Surrogate-model predictions

Task: estimate the ML-estimated r2SCAN+rVV10 result for hexagonal Tm(10-11)/rhombohedral LiRhO<sub>2</sub>(0001) (remark: this method failed a lab check: work of separation).
Answer: work of separation 2.7 J m⁻²